Estimates, from a fitted model

# ML-estimated resistivity [μΩ cm]; ML-estimated volume per atom [Å³]; ML-estimated thermal conductivity [W/(m K)]; ML-estimated highest optical phonon frequency [meV]; ML-estimated formation enthalpy per atom [eV/atom]
Pr(Sb3Pt)4 193 25 3.1 23.5 -0.51
Al₁₃Y 14.3 17.9 55 42.0 -0.16
HoPd₂In 29.1 18.8 27 22.5 -0.86
EuCrSb12Ir7 371 22 2.8 32.0 -0.41
EuPd 47.5 25 17 15.0 -0.76
Tb2VPd5 74 17.1 11 28.6 -0.71
RhSnSm 110 21 8 24.4 -0.91
Lu3Si 150 25 2.4 31.2 -0.55